Properties predicted by machine learning for known or invented materials:

ML-HSE06 hybrid DFT gives Ba8RhP3I4 in P1 an estimated energy band gap of 2.03 eV.
ML-HSE06 hybrid DFT predicts that AgK$_{2}$Cl$_{3}$ in Pnma, no. 62 has an estimated energy band gap of 4.44 eV.